Machine-learning estimates, not calculations

* Pm-3m NbRh3(111) on Fm-3m Ba2MgWO6(111): ML-predicted r²SCAN+rVV10 (remark: this method failed a lab check: work of separation) W_sep 1.83 J/m2
* Pm-3m YPt3(100) on R-3m CuGaO2(01-12): ML-predicted r²SCAN+rVV10 (remark: this method failed a lab check: work of separation) W_sep 1.61 J/m2
* YGa2(0001) covered by YbSi2(11-21): ML-predicted r²SCAN+rVV10 W_sep 2.37 J/m2
* Ba2ZnBi2(011) covered by Ag(111): ML-predicted r²SCAN+rVV10 (remark: this method failed a lab check: work of separation) W_sep 1.19 J/m2
* K2SnCl6(100) covered by Mo5Si3(110): ML-predicted r²SCAN+rVV10 (remark: this method failed a lab check: work of separation) W_sep 0.68 J/m2
* fcc Co(110) covered by YGe3(010): ML-predicted r²SCAN+rVV10 W_sep 3.84 J/m2
* In(101) on PbWO4(001) (scheelite structure): ML-predicted r²SCAN+rVV10 (remark: this method failed a lab check: a work of adhesion's change between two substrates) W_sep 0.46 J/m2
* Co2Al9(001) covered by TaN(11-20) (P-62m): ML-predicted r²SCAN+rVV10 W_sep 2.92 J/m2